Zn8Se7S (F-43m, No. 216), silicon on the selenium site
functional: an ML model of the study of a defect (r²SCAN, against HSE06's band edges)
remark: further charges may be stable
defect formation energy at mid-gap under the most favorable growth conditions: 2.67 eV

ScFeCN (P4/nmm)
functional: ML-HSE
predicted energy gap: 0.00 eV

Pmmm potassium aurate (011) on Pm-3m Sr3BiN (110)
functional: ML-r²SCAN+rVV10 with HSE06 band edges
VBO (KAuO2 relative to Sr3BiN): -2.52 eV

gallium antimonide/Zn0.3125Mg0.6875Te heterojunction, strained to In0.25Al0.75As (001)
functional: ML-HSE06 with spin–orbit coupling
remark: this method failed a lab check
VBO (GaSb relative to Zn0.3125Mg0.6875Te): 1.25 eV